Surrogate-model predictions

According to ML-HSE06, the Ga_C-P_C complex in 4H-SiC has a binding energy (positive if they attract) (Fermi level at mid-gap) of 0.33 eV.

According to surrogate r2SCAN, diffusing Pt interstitials, q = +1 in zinc-blende InP has a diffusion barrier of 0.65 eV.

According to ML-HSE06, C occupying one Ge site and P substituting for Si side by side in zinc-blende SiGe (an ordered alloy) (remark: shallow levels aren't counted) has a thermodynamic charge transition level (+1/0) from the valence band of 0.67 eV.

According to ML-estimated HSE06, Re on Ga's site next to Sn on Ga's site in wurtzite GaN in P63mc (remark: shallow levels aren't counted) has a +3/+2 charge-state transition energy above the VBM of 1.17 eV.

According to ML-HSE06, a complex of substitutional Fe on the Ga sublattice and a Si atom occupying a Ga site in β-Ga2O3 has a binding energy (positive if they attract) (between neutral defects) of 0.86 eV.

According to estimated r2SCAN, fluorine migration by the interstitial mechanism in GaSb in F-43m (zinc-blende, charge -1) has a migration barrier of 1.05 eV.

According to surrogate HSE06, an interstitial Cl atom adjacent to Be at a site normally held by Ga in zinc-blende GaAs in F-43m (remark: shallow levels aren't counted) has a ε(-1/-2) measured down from the conduction band edge of 0.19 eV.

According to ML-estimated HSE06, the Be_Sc-Ge_Sc pair in bixbyite Sc2O3 has a binding energy (positive if they attract) (Be_Sc(-1) + Ge_Sc(-3) → Be_Sc–Ge_Sc(-4)) of -0.1 eV.

According to surrogate HSE06, interstitial H and Na occupying one Hf site side by side in monoclinic HfO2 has a complex binding energy for total charge 0 of 0.87 eV.

At the estimated HSE06 level, Ga in place of one Al atom paired with In replacing an Al atom in wurtzite AlN in P63mc shows a E_B (neutral) of -0.01 eV.

According to estimated HSE06, Cl on N's site next to O on N's site in c-BN has a binding energy associated with Cl_N(0) + O_N(+1) → Cl_N–O_N(+1) of 1.45 eV.

At the ML-HSE06 level, Se on O's site next to Y on Hf's site in HfZrO4 in Pc (an ordered alloy) shows a binding energy (positive if they attract) (Fermi level at the host's own trapped hole's level) of 1.1 eV.